Machine-learning estimates, not calculations

Task: estimate the surrogate HSE06 result for a complex of I occupying one Si site and Nb at a site normally held by Si at nearest-neighbour separation in 4H-SiC.
Answer: binding energy, neutral complex from neutral partners 0.95 eV

Task: estimate the surrogate HSE06 result for a complex of Ba in place of one Al atom and substitutional P on the N sublattice in 2H-AlN.
Answer: binding energy (Fermi level at mid-gap) -0.1 eV

Task: estimate the ML-HSE06 result for a nearest-neighbor pair of substitutional W on the Hf sublattice and an In_Zr substitution in HfZrO4 in Pc (an ordered alloy).
Answer: binding energy at E_F = mid-gap 0.51 eV

Q: What does estimated HSE06 give for Si in place of one Ga atom paired with a N atom at an interstitial site in beta-Ga2O3?
A: The reaction energy gain for Si_Ga(+1) + N_i(+1) → Si_Ga–N_i(+2) is -0.34 eV.

Q: What does estimated HSE06 give for a complex of interstitial H and one Si atom in place of a host O atom at nearest-neighbour separation in rutile (TiO2)?
A: The fixed-charge binding energy (q = -1) is 0.26 eV.

Task: estimate the ML-predicted HSE06 result for Ca on Ga's site next to O on As's site in zinc-blende GaAs.
Answer: binding energy (positive if they attract) (Ca_Ga(-1) + O_As(-1) → Ca_Ga–O_As(-2)) 0.98 eV

Q: What does ML-estimated HSE06 give for a Ge atom occupying a Si site paired with interstitial Mn in diamond cubic Si in Fd-3m?
A: The binding energy for Ge_Si(0) + Mn_i(+2) → Ge_Si–Mn_i(+2) is -0.01 eV.

Q: What does surrogate HSE06 give for a nearest-neighbor pair of an O_i interstitial and substitutional Be on the Zn sublattice in InGaZnO4 in P2/m (an ordered alloy)?
A: The equilibrium binding energy at the conduction band's bottom is 0.28 eV.

Task: estimate the ML-HSE06 result for Ga substituting for C next to Mg substituting for C in C in Fd-3m.
Answer: binding energy at E_F = the conduction band's bottom -1.68 eV

Q: What does ML-HSE06 give for the Nb interstitial carrying total charge +1 in AlAs in F-43m (zinc-blende)?
A: The energy barrier for diffusion (excluding formation) is 1.74 eV.

Task: estimate the ML-predicted HSE06 result for a nearest-neighbor pair of sodium at a gallium site and carbon substituting for arsenic in CuAu-I ordered InGaAs2 in P-4m2 (an ordered alloy) (remark: shallow levels aren't counted).
Answer: CBM-referenced depth of ε(-1/-2) 0.23 eV

Q: What does surrogate hybrid DFT (HSE06) give for the complex formed by boron incorporated on the beryllium sublattice and interstitial vanadium in wurtzite beryllia in No. 186 (remark: shallow levels aren't counted)?
A: The triple acceptor level (-3/-2) above Ev is 8.7 eV.

Task: estimate the ML-HSE06 result for C at a Zr site next to Ta replacing a Zr atom in zircon, ZrSiO4.
Answer: binding energy, neutral complex from neutral partners 1.06 eV

Task: estimate the ML-predicted HSE06 result for interstitial Li next to interstitial O in α-quartz SiO2 in P3221.
Answer: binding energy for Li_i(+1) + O_i(-1) → Li_i–O_i(0) 1.67 eV

Q: What does ML-estimated DFT (r2SCAN) give for migration of the vanadium interstitial in zircon-type HfO4Si in No. 141 (q=+5)?
A: The migration barrier is 1.12 eV.

Q: What does ML-estimated HSE06 give for a single Co interstitial next to O occupying one P site in zinc-blende GaP?
A: The binding energy of the -1 complex is 0.99 eV.